Estimates, from a fitted model

For each compound: ML-estimated band gap [electronvolts]; ML-estimated Debye temperature [K]
ZnW0.89Mo0.11O4 = 3.5, 367
CrSiSe3 = 1.1, 262
Zn0.1Cu1.9O = 2.4, 215
AgGa0.68In0.32Te2 = 1.2, 172
SrY2O3.4Se0.6 = 4.0, 412
Ba2TeSe = 3.3, 185
Zr0.55Ti0.45S3 = 1.4, 315
K2TeI2Br4 = 1.7, 127